Estimated by a model fitted to DFT

| crystal | theory | remark | work of separation [J/m²] |
|---|---|---|---|
| Al(111) on Si-ended V3Si(111) (A15 structure) | ML-predicted r2SCAN+rVV10 | this method has passed no lab check, and failed one on pairs that react | 2.8 |